Machine-learning estimates, not calculations

crystal  space group  system  method  remark  result
germanium  -  As_Ge substitution paired with niobium in place of one germanium atom  ML-estimated HSE06  shallow levels aren't counted  transition level above valence band (+2/0) 0.27 eV
quartz (SiO2)  P3221  K atom at an interstitial site beside a Cu atom occupying a Si site  ML-predicted HSE06  shallow levels aren't counted  transition level above valence band (+1/0) 0.63 eV
hafnon, HfSiO4  -  1NN complex of the Sc-on-Si substitution with one F atom in place of a host O atom  estimated HSE06  shallow levels aren't counted  thermodynamic charge transition level (+2/+1) from the valence band 0.01 eV
c-Si  -  interstitial O as a nearest neighbour of one Fe atom in an interstitial position  ML-predicted HSE06  shallow levels aren't counted  thermodynamic +1/0 level above the valence band 0.75 eV
monoclinic HfO2  P21/c  Si occupying one Hf site adjacent to a single Sc atom replacing Hf  ML-predicted HSE06  shallow levels aren't counted  transition level for -1/-2 relative to the VBM 4.89 eV
hexagonal BN  -  Br_N-Nb_B pair  ML-HSE06  shallow levels aren't counted  ε(+4/+3) above the valence band maximum 0.54 eV
alpha-Al2O3  R-3c  single Ge atom replacing Al directly beside substitutional Cu on the Al site  ML-predicted HSE06  shallow levels aren't counted  ε(-1/-3) above the valence band maximum 6.46 eV
zinc-blende GaP  -  Cl on P's site next to In on Ga's site  ML-estimated HSE06  shallow levels aren't counted  ε(+1/0) − E_V 1.47 eV
2H-MoS2  P63/mmc  complex of a fluorine atom occupying a sulfur site and zinc at a molybdenum site  ML-HSE06  shallow levels aren't counted  -1/-2 level, VBM-referenced 0.76 eV
rutile SnO2  -  first-neighbour pair formed by the Nb_Sn substitutional defect and one K atom in place of a host Sn atom  ML-HSE06  shallow levels aren't counted  transition level above valence band (-1/-2) 1.25 eV
bromellite (BeO)  -  vanadium interstitial complexed with tantalum replacing beryllium  ML-estimated HSE06 hybrid DFT  shallow levels aren't counted  transition level above valence band (+3/+2) 3.5 eV
wurtzite GaN  P63mc  complex of P replacing a Ga atom and a P atom occupying a N site  surrogate HSE06  shallow levels aren't counted  transition level for +2/0 relative to the VBM 2.73 eV
hexagonal GeO2  -  Ca_Ge-Sn_Ge pair  ML-estimated HSE06  shallow levels aren't counted  transition level above valence band (+2/+1) 0.62 eV
monoclinic ZrO2  -  Co atom at an interstitial site next to an extra, interstitial Fe atom  ML-estimated HSE06  shallow levels aren't counted  -1/-2 thermodynamic level (from VBM) 5.18 eV
rhombohedral perovskite LaAlO3  -  B_Al-P_La complex  estimated HSE06  shallow levels aren't counted  location of ε(+2/0) above the valence band edge 3.19 eV
Hf0.5Zr0.5O2 in hafnia's polar orthorhombic form, with Hf and Zr in alternate (001) planes  -  Ba on Zr's site next to P on Hf's site  ML-estimated HSE06  shallow levels aren't counted  transition level above valence band (-1/-2) 5 eV